HfTi₆Ge₆ (space group P6/mmm, #191) / ML-r2SCAN meta-GGA (remark: probably metallic, and in good metals electrons carry most of the heat) / minimum lattice thermal conductivity 1.18 W/(m K)
BaSr3Sm2Ta2O12 (space group Fm-3m) / ML-r2SCAN meta-GGA / distance to the next valence band 0.000 eV
Be₂Te₇Cl₆ (space group Pnnm, #58), hydrogen interstitial defect (Hᵢ) / ML-r2SCAN+rVV10 with HSE06 band edges (remark: further charges may be stable) / transition level below conduction band (0/-1) 0.80 eV
Co₀.₈₂B₀.₀₈Ti₀.₀₆Si₀.₀₄ amorphous alloy / ML-r2SCAN meta-GGA (remark: a learned potential made the glass) / mean bond length 2.484 Å
MgTi₃Al₄Ir₂Rh (space group P-4m2, #115) / ML-r2SCAN meta-GGA / formation energy with spin-orbit coupling -0.78 eV/atom
Sc₂Rh₂Ag (space group P4/mbm, #127) / ML-r2SCAN meta-GGA / interband ε2 (2 eV) 20.0
Sc₂TiON (space group P4/mmm, #123) / ML-r2SCAN meta-GGA / states at Fermi level 0.441 per eV per atom
Ba₂ZnAsN (space group P2₁/m, #11) / ML-r2SCAN+rVV10 / elastic constant (C12) 27 GPa
LiCa₃Mo₅O₁₄ (space group Pnma, #62) / ML-r2SCAN meta-GGA / bulk over shear modulus 2.03
TiNbB2 (space group Amm2) / ML-r2SCAN meta-GGA / hydrostatic bulk modulus 244 GPa
LiICl₂ (space group P6₃/mmc, #194) / ML-HSE06+D3 / estimated least direct gap 2.20 eV
CuSnSbIrRh (space group P2₁/m, #11) / ML-r2SCAN meta-GGA / density 11.4 g/cm³